# Properties predicted by machine learning for materials that may not exist (not first-principles results)

compound & symmetry & system & functional & remark & result \\
\hline
monoclinic BiSc$_3$O$_6$ & P2$_1$/c & $\mathrm{Bi_{i}}$, at the allowed chemical potentials that minimize its formation energy & ML-r2SCAN with HSE06 band edges & further charges may be stable & ΔH$_f$ (E$_F$ = E$_{VBM}$ + E$_g$/2) 4.98 eV \\
monoclinic ordered Ga$_{0.5}$Al$_{0.5}$Sb$_{0.8}$As$_{0.2}$ & P2 & $\mathrm{Sn_{Ga}}$, at the allowed chemical potentials that minimize its formation energy & ML-r2SCAN+rVV10 with HSE06 band edges & further charges may be stable & ΔH$_f$ (E$_F$ = E$_{VBM}$ + E$_g$/2) 0.59 eV \\
monoclinic TaON & C2/m & $\mathrm{H_{i}}$ & an ML model of the study of a defect (r2SCAN, against HSE06's band edges) & further charges may be stable & defect formation energy at mid-gap under the most favorable growth conditions 0.11 eV \\
Al4Sb3As & P-43m & Se on Sb's site, in the growth that favours it most & ML-r2SCAN+rVV10 with HSE06 band edges & further charges may be stable & ΔH$_f$ (E$_F$ = E$_{VBM}$ + E$_g$/2) 0.56 eV \\
monoclinic ordered TiPtSn$_{0.5}$Si$_{0.5}$ & Pm & $\mathrm{Ni_{Si}}$, at the allowed chemical potentials that minimize its formation energy & ML-r2SCAN with HSE06 band edges & further charges may be stable & ΔH$_f$ (E$_F$ = E$_{VBM}$ + E$_g$/2) 2.06 eV \\
monoclinic BaP$_2$ & P2$_1$/m & $\mathrm{V_{P}}$, at the allowed chemical potentials that minimize its formation energy & ML-r2SCAN+rVV10 with HSE06 band edges & further charges may be stable & ΔH$_f$ (E$_F$ = E$_{VBM}$ + E$_g$/2) 0.63 eV \\
InZnAgSe3 & Cm, monoclinic & samarium-for-silver substitution, in the growth that favours it most & ML-r2SCAN+rVV10 with HSE06 band edges & further charges may be stable & ΔH$_f$ (E$_F$ = E$_{VBM}$ + E$_g$/2) 2.11 eV \\
K3ScSi2O7 & P63/mmc & Zr on Sc's site, in the growth that favours it most & ML-r2SCAN with HSE06 band edges & further charges may be stable & ΔH$_f$ (E$_F$ = E$_{VBM}$ + E$_g$/2) -0.86 eV \\